Surrogate-model predictions

surrogate HSE06 gives a vacancy left by a missing N atom and a single K interstitial on neighbouring sites in wurtzite GaN a binding energy (attraction positive) for v_N(+1) + K_i(+1) → v_N–K_i(+2) of -0.05 eV. ML-HSE06 gives the V_O defect next to one O atom in place of a host Hf atom in monoclinic HfO2 [P21/c] a binding energy of the complex formed via O_Hf(+1) + v_O(+2) → O_Hf–v_O(+3) of 0.79 eV. estimated HSE06 gives a nearest-neighbor pair of nitrogen substituting for germanium and a bismuth atom occupying a germanium site in germanium a complex binding energy with E_F at mid-gap of 1.31 eV. estimated HSE06 gives the Ge_Si-O_i pair in 3C-SiC a binding energy (positive if they attract) (Ge_Si(0) + O_i(+1) → Ge_Si–O_i(+1)) of -0.18 eV.